Surrogate-model predictions

An I dopant on an O site next to a Mo dopant on a Hf site ($\mathrm{I_{O}}$–$\mathrm{Mo_{Hf}}$) in m-HfO$_{2}$ was studied in surrogate HSE06 (remark: shallow levels aren't counted), where its (2+/3+) CTL above the VBM equals 2.29 eV.